Learned estimates of DFT results for real and hypothetical materials.

crystal; theory; electron barrier [eV]
La(111)/orthorhombic perovskite-structured LaScO3(010) interface; ML-r2SCAN+rVV10 with HSE06 band edges; 1.70
Ag(001)/BN(0001) (layered boron nitride type) interface; ML-r2SCAN+rVV10 with HSE06 band edges; 2.68
CuAu(101)/La-ended X1 oxyorthosilicate-structured La2SiO5(010) interface; ML-r2SCAN+rVV10 with HSE06 band edges; 2.86
Pd(001)/B-type pentoxide-structured Ta2O5(100) interface; ML-r2SCAN+rVV10 with HSE06 band edges; 1.10
Bi(0001)/rutile-structured MgF2(101) interface; ML-r2SCAN+rVV10 with HSE06 band edges; 3.06
Mo(110)/orthorhombic perovskite-structured LaInO3(001) interface; ML-r2SCAN+rVV10 with HSE06 band edges; 0.83
CuPd(110)/rock salt-structured KCl(001) interface; ML-r2SCAN+rVV10 with HSE06 band edges; 2.90
Cu3Au(111)/fluorite-structured ThO2(111) interface; ML-r2SCAN+rVV10 with HSE06 band edges; 2.74
Ga(010)/SrO-ended cubic perovskite-structured SrTiO3(001) interface; ML-r2SCAN+rVV10 with HSE06 band edges; 0.55
Ru(0001) on MgSiN2(100) (β-NaFeO2 structure); ML-r2SCAN+rVV10 with HSE06 band edges; 3.22
Nb(110) on CaMoO4(112) (scheelite structure); ML-r2SCAN+rVV10 with HSE06 band edges; 0.57
Tl(0001)/Mg-ended cubic perovskite-structured KMgF3(001) interface; ML-r2SCAN+rVV10 with HSE06 band edges; 4.08
Rh(001)/orthorhombic perovskite-structured LaScO3(010) interface; ML-r2SCAN+rVV10 with HSE06 band edges; 3.37
NiAl(110) on BeO(11−20) (wurtzite structure); ML-r2SCAN+rVV10 with HSE06 band edges; 4.97
In(101)/litharge-structured SnO(001) interface; ML-r2SCAN+rVV10 with HSE06 band edges; -0.36
TiN(001)/HfO2(111) (baddeleyite type) interface; ML-r2SCAN+rVV10 with HSE06 band edges; 1.05
Os(0001)/orthorhombic perovskite-structured YAlO3(100) interface; ML-r2SCAN+rVV10 with HSE06 band edges; 3.53
Zn(0001)/rhombohedral oxyfluoride-structured YOF(0001) interface; ML-r2SCAN+rVV10 with HSE06 band edges; 2.88
Ir(111) on BaSO4(100) (baryte structure); ML-r2SCAN+rVV10 with HSE06 band edges; 3.94
Pt(111) on YTaO4(−111) (M′-fergusonite structure); ML-r2SCAN+rVV10 with HSE06 band edges; 2.65
Hf(0001) on La2O3(0001) (A-type sesquioxide structure); ML-r2SCAN+rVV10 with HSE06 band edges; 0.98
Au(001)/lithium niobate-structured LiNbO3(11−20) interface; ML-r2SCAN+rVV10 with HSE06 band edges; 1.15
Rh(111)/monoclinic tungsten trioxide-structured WO3(−101) interface; ML-r2SCAN+rVV10 with HSE06 band edges; 0.06
Al3Sc(111)/Si-ended X1 oxyorthosilicate-structured La2SiO5(010) interface; ML-r2SCAN+rVV10 with HSE06 band edges; 1.68
Co(0001)/Si3N4(10−10) (α-silicon nitride type) interface; ML-r2SCAN+rVV10 with HSE06 band edges; 3.98
Re(0001)/ilmenite-structured ZnTiO3(0001) interface; ML-r2SCAN+rVV10 with HSE06 band edges; 1.64
Ni(111)/Ga2O3(010) (β-gallia type) interface; ML-r2SCAN+rVV10 with HSE06 band edges; 1.23
Al(001)/olivine-structured Mg2SiO4(100) interface; ML-r2SCAN+rVV10 with HSE06 band edges; 2.71
Re(0001) on In2O3(110) (bixbyite structure); ML-r2SCAN+rVV10 with HSE06 band edges; -0.33
CuZn(110)/La-ended X1 oxyorthosilicate-structured La2SiO5(010) interface; ML-r2SCAN+rVV10 with HSE06 band edges; 2.48
RuAl(110)/GeO2(100) (rutile type) interface; ML-r2SCAN+rVV10 with HSE06 band edges; 0.20
Nb(110)/monazite-structured LaPO4(010) interface; ML-r2SCAN+rVV10 with HSE06 band edges; 2.78